Machine-learning estimates, not calculations

At the estimated HSE06 level, In on Zr's site next to Si on Zr's site in monoclinic ZrO2 shows a binding energy (attraction positive) for In_Zr(+1) + Si_Zr(+1) → In_Zr–Si_Zr(+2) of 0.48 eV.

According to ML-HSE06, Cd on In's site next to S on O's site in bixbyite In2O3 (remark: shallow levels aren't counted) has a transition level for +1/-1 relative to the VBM of 2.02 eV.

At the ML-predicted HSE06 level, the nearest-neighbour pair of a single Y vacancy and Mo occupying one Y site in cubic Y2O3 shows a fixed-charge binding energy (q = -1) of 2.04 eV.

At the ML-estimated HSE06 level, the +5 state of As_i in LiTaO3 (rhombohedral) shows an energy barrier for diffusion (excluding formation) of 3.12 eV.

According to ML-HSE06, substitutional S on the O site and one As atom in place of a host Zn atom side by side in zincite (ZnO) has a binding energy with pair and constituents neutral of 0.29 eV.

According to ML-HSE06, Si occupying one O site adjacent to the Zr_Hf substitutional defect in monoclinic HfO2 has a charge-conserving binding energy for Si_O(+6) + Zr_Hf(0) → Si_O–Zr_Hf(+6) of 0.1 eV.

At the ML-predicted HSE06 level, a complex of a Sc_Ga substitution and a H_i interstitial in zinc-blende GaAs in F-43m shows a neutral complex dissociation energy of 0.25 eV.

At the surrogate HSE06 level, a nearest-neighbor pair of a vacant tellurium site and hafnium replacing a cadmium atom in zinc-blende CdTe in F-43m shows a binding energy evaluated at the conduction band's bottom of 0.56 eV.

At the ML-predicted HSE06 level, an empty Hf lattice site adjacent to a vacancy left by a missing Hf atom in zircon-type HfSiO4 shows a binding energy of the neutral pair of 1.8 eV.

According to ML-HSE06, N in place of one O atom next to a Sr atom occupying a Si site in quartz (SiO2) in P3221 (remark: shallow levels aren't counted) has a CBM-referenced depth of ε(0/-1) of 4.71 eV.

According to ML-HSE06, Be on C's site next to interstitial N in cubic diamond (C) has a binding energy of the +1 complex of 4.96 eV.

According to estimated HSE06, a nearest-neighbor pair of interstitial Na and a Cr atom at an interstitial site in diamond cubic Si in Fd-3m (remark: shallow levels aren't counted) has a transition level above valence band (+2/+1) of 0.66 eV.